{"formula": "BP(100)/RbTbSe2(0001) stack", "xc": "ML-r²SCAN+rVV10 with HSE06 band edges", "remark": "4f levels left out", "Ev(film) - Ev(substrate) [eV]": -0.8}
{"formula": "PtS(101)/InVO4(011) stack", "xc": "ML-r²SCAN+rVV10 with HSE06 band edges", "Ev(film) - Ev(substrate) [eV]": 2.6}